{"formula": "Sc2Al2Ge3", "sg": "C2/m", "case": "(311) surface", "xc": "ML-r2SCAN", "specific surface energy [J/m²]": 0.87}
{"formula": "Mg₄CdSe₅", "sg": "P3m1, No. 156", "xc": "ML-r2SCAN", "compression modulus [GPa]": 49.7}